junction between CdSe and Ge₀.₄₆₈₇₅Si₀.₅₃₁₂₅, (110) orientation, at the in-plane lattice constant of ZnS₀.₃₇₅Se₀.₆₂₅ by ML-HSE06+SOC (remark: this method failed a lab check) => valence-band edge of CdSe above that of Si₀.₅₃₁₂₅Ge₀.₄₆₈₇₅ -0.7 eV
La₆PTe₅ (space group C2/m, monoclinic) by ML-r²SCAN+rVV10 => K_0 62 GPa